Estimated by a model fitted to DFT

When vacancy-assisted diffusion of substitutional W on Zn sites in ZnSe in F-43m (zinc-blende, -1 charge state) is calculated with ML-predicted DFT-r2SCAN, the migration barrier is 1.86 eV.
We ran surrogate DFT-r2SCAN on vacancy-assisted diffusion of substitutional Mg on Ta sites in Ta in Im-3m (bcc) and found that its migration barrier is 0.79 eV.
When Nb migration by the vacancy mechanism in ZnO in P63mc (wurtzite, on Zn's site, paired with a vacancy of Zn, charge +1) is calculated with ML-DFT-r2SCAN, the migration barrier is 1.79 eV.
When vanadium migration by the interstitial mechanism in CdTe in F-43m (zinc-blende, charge +2) is calculated with ML-DFT-r2SCAN, the migration barrier is 0.97 eV.
When diffusion of interstitial Ga in TiO2 in I41/amd (anatase, +1 charge state) is calculated with ML-estimated DFT-HSE06, the migration barrier is 1.06 eV.
We ran estimated DFT-HSE06 on diffusion of interstitial Cr in Y3Al5O12 in Ia-3d (garnet, +2 charge state) and found that its migration barrier is 0.85 eV.
We ran surrogate DFT-r2SCAN on diffusion of interstitial In in Si2N2O in Cmc21 (orthorhombic, +3 charge state) and found that its migration barrier is 0.99 eV.
When vacancy-assisted diffusion of substitutional K on Ag sites in Ag in Fm-3m (fcc) is calculated with estimated DFT-r2SCAN, the migration barrier is 0.99 eV.
When diffusion of interstitial Pt in LaAlO3 in R-3c (rhombohedral, neutral) is calculated with ML-estimated DFT-HSE06, the migration barrier is 1.47 eV.
When Zr migration by the interstitial mechanism in Si in Fd-3m (diamond-cubic, charge +1) is calculated with ML-DFT-r2SCAN, the migration barrier is 2.3 eV.
We ran ML-DFT-r2SCAN on diffusion of interstitial As in GaN in P63mc (wurtzite, +1 charge state) and found that its migration barrier is 1.14 eV.
We ran ML-DFT-r2SCAN on Ti migration by the interstitial mechanism in Ge in Fd-3m (diamond-cubic, charge 0) and found that its migration barrier is 1.1 eV.